Estimated by a model fitted to DFT

| Compound | Theory | Remark | Work of separation [J/m²] |
|---|---|---|---|
| rhombohedral Y2C(0001) deposited on half-Heusler YPtSb(110) | ML-r2SCAN+rVV10 | this method failed a lab check: work of separation | 2.28 |
| Pm-3m TiRe(100) on Fm-3m K2O(111) | ML-r2SCAN+rVV10 | this method failed a lab check: work of separation | 0.69 |
| Pm-3m Cu3Au(111) on P42/mnm CrO2(110) | ML-r2SCAN+rVV10 | - | 1.46 |
| α-V3S(110) deposited on tetragonal Mo5Si3(100) | ML-r2SCAN+rVV10 | - | 4.19 |
| fcc Cu(100) deposited on β-BaCu4S3(010) | ML-r2SCAN+rVV10 | this method failed a lab check: work of separation | 1.32 |
| tetragonal Mo5Si3(101) deposited on B2 ErMg(110) | ML-r2SCAN+rVV10 | - | 3.13 |
| Pnma LaCrO3(100) on Pnma YScO3(001) | ML-r2SCAN+rVV10 | - | 3.39 |
| hexagonal LaGa2(10-12) deposited on monoclinic MoO2(100) | ML-r2SCAN+rVV10 | - | 1.94 |
| B2 YAg(100) deposited on TaN(10-11) (P-62m) | ML-r2SCAN+rVV10 | - | 3.18 |
| cubic MgPd(110) deposited on hexagonal Co(0001) | ML-r2SCAN+rVV10 | - | 3.13 |
| fcc Rh(111) deposited on orthorhombic Sb2S3(101) | ML-r2SCAN+rVV10 | this method failed a lab check: work of separation | 2.13 |
| Al(001) on BaWO4(001) (scheelite structure) | ML-r2SCAN+rVV10 | this method failed a lab check: a work of adhesion's change between two substrates | 0.64 |
| L10 NbIr(101) deposited on trigonal GeO2(10-10) | ML-r2SCAN+rVV10 | this method failed a lab check: work of separation | 3.83 |
| tetragonal Ta2Si(112) deposited on hexagonal Mg(10-11) | ML-r2SCAN+rVV10 | - | 2.35 |
| Pmmn Cu3Ge(001) on P-3m1 SrZn2P2(0001) | ML-r2SCAN+rVV10 | this method failed a lab check: work of separation | 1.31 |
| C15 HfMo2(110) deposited on hexagonal Ru(0001) | ML-r2SCAN+rVV10 | - | 5.2 |
| hexagonal TiSe(10-10) deposited on tetragonal Y2Ge2O7(001) | ML-r2SCAN+rVV10 | this method failed a lab check: work of separation | 1.13 |
| P63/mmc Zr2InN(10-10) on I4/mmm Ba2HfS4(001) | ML-r2SCAN+rVV10 | this method failed a lab check: work of separation | 0.96 |
| cubic BaNbO3(100) deposited on γ′-Cu3Al(021) | ML-r2SCAN+rVV10 | - | 1.81 |
| Chevrel-phase Mo3Te4(10-11) deposited on orthorhombic Nb2B3(010) | ML-r2SCAN+rVV10 | - | 2.29 |
| cubic RuSi(100) deposited on tetragonal SnO2(100) | ML-r2SCAN+rVV10 | - | 1.98 |
| hexagonal AuSn(0001) deposited on hexagonal LaSeF(10-12) | ML-r2SCAN+rVV10 | this method failed a lab check: work of separation | 1.07 |
| fcc Cu(100) deposited on monoclinic TaSe3(10-1) | ML-r2SCAN+rVV10 | - | 0.9 |
| tetragonal K2PtCl4(001) deposited on cubic Rb2TeCl6(100) | ML-r2SCAN+rVV10 | - | 0.49 |